Estimates for ideal, clean interfaces

Formula & Method & Remark & Result \\
\hline
Pnma Ru2Si(010) on Fd-3m LaRh2(110) & ML-predicted r2SCAN+rVV10 & - & separation work 3.98 J/m² \\
orthorhombic PtSi(101) deposited on orthorhombic Ti6Ge5(010) & ML-predicted r2SCAN+rVV10 & - & separation work 3.16 J/m² \\
cubic Laves phase PrPt2(100) deposited on rhombohedral Bi2Te3(0001) & ML-predicted r2SCAN+rVV10 & this method failed a lab check: work of separation & separation work 1.54 J/m² \\
K(110) on CaTiO3(100) & ML-predicted r2SCAN+rVV10 & this method failed a lab check: a work of adhesion's change between two substrates & ideal work of separation (W_sep) 0.71 J/m² \\
C15 ZrW2(110) deposited on hexagonal ZnO(11-20) & ML-predicted r2SCAN+rVV10 & this method failed a lab check: work of separation & separation work 3.16 J/m² \\
hexagonal NiSb(10-11) deposited on cubic Ir(100) & ML-predicted r2SCAN+rVV10 & - & separation work 3.59 J/m² \\
Sc(0001) on Na2O(111) & ML-predicted r2SCAN+rVV10 & this method failed a lab check: a work of adhesion's change between two substrates & ideal work of separation (W_sep) 0.6 J/m² \\
orthorhombic Rb2Se3(110) deposited on tetragonal BaS3(101) & ML-predicted r2SCAN+rVV10 & - & separation work 0.56 J/m² \\
Pm-3m CoGa(110) on Pnma CoB(110) & ML-predicted r2SCAN+rVV10 & - & separation work 3.92 J/m² \\
tetragonal Mo5Ge3(100) deposited on monoclinic ScNbO4(010) & ML-predicted r2SCAN+rVV10 & this method failed a lab check: work of separation & separation work 1.33 J/m² \\
orthorhombic BaTiO3(100) deposited on trigonal MgAl2C2(0001) & ML-predicted r2SCAN+rVV10 & - & separation work 2.2 J/m² \\
Pm-3m YMg(100) on P21212 Pd7Se4(010) & ML-predicted r2SCAN+rVV10 & - & separation work 4.09 J/m² \\
cubic Mo3Ge(110) deposited on orthorhombic CaCl2(010) & ML-predicted r2SCAN+rVV10 & this method failed a lab check: work of separation & separation work 0.94 J/m² \\
L12 VRh3(100) deposited on spinel ZnCr2O4(100) & ML-predicted r2SCAN+rVV10 & this method failed a lab check: work of separation & separation work 3.33 J/m² \\
hexagonal Na3As(0001) deposited on loellingite FeAs2(010) & ML-predicted r2SCAN+rVV10 & - & separation work 0.6 J/m² \\
P63/mmc Ho(10-10) on Pm-3m YZn(110) & ML-predicted r2SCAN+rVV10 & - & separation work 2.21 J/m² \\
hexagonal CrSb(10-10) deposited on cubic LaRu2(100) & ML-predicted r2SCAN+rVV10 & - & separation work 2.85 J/m² \\
C2/m NbSb2(10-1) on I4/mcm Mo5Ge3(101) & ML-predicted r2SCAN+rVV10 & - & separation work 2.12 J/m² \\
tetragonal CdZnTe2(112) [zincblende (110)] deposited on c-BN(110) & ML-predicted r2SCAN+rVV10 & - & separation work 0.29 J/m² \\
β-Mn-type Mo3Al2C(100) deposited on wurtz-stannite AgCd2GaS4(110) & ML-predicted r2SCAN+rVV10 & this method failed a lab check: work of separation & separation work 1.68 J/m² \\
cubic Ti2C(111) deposited on rhombohedral B6As(01-12) & ML-predicted r2SCAN+rVV10 & this method failed a lab check: work of separation & separation work 5.02 J/m² \\
Cu3Au-type PaIr3(100) deposited on hexagonal LaCu2(10-10) & ML-predicted r2SCAN+rVV10 & - & separation work 4.26 J/m² \\
tetragonal TaP(103) deposited on zinc-blende BeTe(100) & ML-predicted r2SCAN+rVV10 & this method failed a lab check: work of separation & separation work 1.09 J/m² \\
rhombohedral Th3N4(01-15) deposited on cubic Ge(111) & ML-predicted r2SCAN+rVV10 & - & separation work 1.79 J/m² \\